Output of a DFT surrogate (not simulated directly):

We ran ML-r2SCAN on Ta3In on amorphous ZrO2 (remark: a learned potential made the glass; this method failed a lab check) and found that its effective gate work function φ_m,eff is 3.98 eV.
We ran ML-r2SCAN on crystalline Ti3WN4 on amorphous HfSiO4 (remark: a learned potential made the glass; this method failed a lab check) and found that its effective gate work function φ_m,eff is 3.94 eV.
When Ta3Nb on amorphous Al2O3 is calculated with ML-r2SCAN (remark: a learned potential made the glass; this method failed a lab check), the effective gate work function φ_m,eff is 3.86 eV.
When crystalline Zr3MoC4 on amorphous HfSiO4, interfacial oxygen 2 nm⁻² is calculated with ML-r2SCAN (remark: a learned potential made the glass; this method failed a lab check), the effective gate work function φ_m,eff is 3.97 eV.
We ran ML-r2SCAN on CaLa on amorphous SiO2 (remark: a learned potential made the glass; this method failed a lab check) and found that its effective gate work function φ_m,eff is 3.02 eV.
We ran ML-r2SCAN on AuLa on amorphous Al2O3 (remark: a learned potential made the glass; this method failed a lab check) and found that its effective gate work function φ_m,eff is 3.43 eV.
When Os3Pb on amorphous ZrO2 is calculated with ML-r2SCAN (remark: a learned potential made the glass; this method failed a lab check), the effective gate work function φ_m,eff is 4.39 eV.
We ran ML-r2SCAN on crystalline Ta3Ga on amorphous HfO2 with 4.5 O/nm² between them (remark: a learned potential made the glass; this method failed a lab check) and found that its effective gate work function φ_m,eff is 3.92 eV.
We ran ML-r2SCAN on crystalline MoWC2 on amorphous ZrO2 (remark: a learned potential made the glass; this method failed a lab check) and found that its effective gate work function φ_m,eff is 4.21 eV.
We ran ML-r2SCAN on crystalline ZrLaN2 on amorphous Al2O3 (remark: a learned potential made the glass; this method failed a lab check) and found that its effective gate work function φ_m,eff is 3.18 eV.
We ran ML-r2SCAN on V3W on amorphous SiO2 (remark: a learned potential made the glass; this method failed a lab check) and found that its effective gate work function φ_m,eff is 3.97 eV.
When crystalline La3HfN4 on amorphous ZrO2 is calculated with ML-r2SCAN (remark: a learned potential made the glass; this method failed a lab check), the effective gate work function φ_m,eff is 3.50 eV.
We ran ML-r2SCAN on crystalline V3Pt on amorphous Al2O3, interfacial oxygen 7 nm⁻² (remark: a learned potential made the glass; this method failed a lab check) and found that its effective gate work function φ_m,eff is 4.52 eV.
When AlAg on amorphous HfO2 is calculated with ML-r2SCAN (remark: a learned potential made the glass; this method failed a lab check), the effective gate work function φ_m,eff is 3.51 eV.
When largely disordered MgSr on amorphous HfSiO4 is calculated with ML-r2SCAN (remark: a learned potential made the glass; this method failed a lab check), the effective gate work function φ_m,eff is 3.57 eV.
We ran ML-r2SCAN on largely disordered AlTl on amorphous ZrO2 (remark: a learned potential made the glass; this method failed a lab check) and found that its effective gate work function φ_m,eff is 3.62 eV.
When crystalline Hf3Zr on amorphous Al2O3 is calculated with ML-r2SCAN (remark: a learned potential made the glass; this method failed a lab check), the effective gate work function φ_m,eff is 3.60 eV.
We ran ML-r2SCAN on Ni3Os on amorphous Al2O3 (remark: a learned potential made the glass; this method failed a lab check) and found that its effective gate work function φ_m,eff is 4.40 eV.
When CdTi on amorphous SiO2 is calculated with ML-r2SCAN (remark: a learned potential made the glass; this method failed a lab check), the effective gate work function φ_m,eff is 3.74 eV.
When AlOs on amorphous HfO2 is calculated with ML-r2SCAN (remark: a learned potential made the glass; this method failed a lab check), the effective gate work function φ_m,eff is 3.75 eV.
We ran ML-r2SCAN on W3Os on amorphous HfO2, interfacial oxygen 4.5 nm⁻² (remark: a learned potential made the glass; this method failed a lab check) and found that its effective gate work function φ_m,eff is 4.40 eV.
We ran ML-r2SCAN on crystalline NiZr on amorphous HfO2 (remark: a learned potential made the glass; this method failed a lab check) and found that its effective gate work function φ_m,eff is 3.61 eV.
We ran ML-r2SCAN on largely disordered TiZr on amorphous Al2O3, interfacial oxygen 4.5 nm⁻² (remark: a learned potential made the glass; this method failed a lab check) and found that its effective gate work function φ_m,eff is 3.55 eV.
We ran ML-r2SCAN on largely disordered IrPt on amorphous HfO2, interfacial oxygen 2 nm⁻² (remark: a learned potential made the glass; this method failed a lab check) and found that its effective gate work function φ_m,eff is 5.50 eV.
We ran ML-r2SCAN on crystalline AuNi on amorphous ZrO2, interfacial oxygen 2 nm⁻² (remark: a learned potential made the glass; this method failed a lab check) and found that its effective gate work function φ_m,eff is 5.18 eV.
When Mn3Co on amorphous SiO2 is calculated with ML-r2SCAN (remark: a learned potential made the glass; this method failed a lab check), the effective gate work function φ_m,eff is 4.29 eV.
When PtV on amorphous HfO2 is calculated with ML-r2SCAN (remark: a learned potential made the glass; this method failed a lab check), the effective gate work function φ_m,eff is 4.22 eV.
When Pt3Tl on amorphous SiO2 is calculated with ML-r2SCAN (remark: a learned potential made the glass; this method failed a lab check), the effective gate work function φ_m,eff is 4.31 eV.
When Zn3Pd on amorphous Al2O3 is calculated with ML-r2SCAN (remark: a learned potential made the glass; this method failed a lab check), the effective gate work function φ_m,eff is 3.90 eV.
When TaSc on amorphous ZrO2 is calculated with ML-r2SCAN (remark: a learned potential made the glass; this method failed a lab check), the effective gate work function φ_m,eff is 3.63 eV.
We ran ML-r2SCAN on crystalline HfMoC2 on amorphous HfO2, interfacial oxygen 7 nm⁻² (remark: a learned potential made the glass; this method failed a lab check) and found that its effective gate work function φ_m,eff is 4.10 eV.
We ran ML-r2SCAN on MnRu on amorphous HfO2 (remark: a learned potential made the glass; this method failed a lab check) and found that its effective gate work function φ_m,eff is 4.27 eV.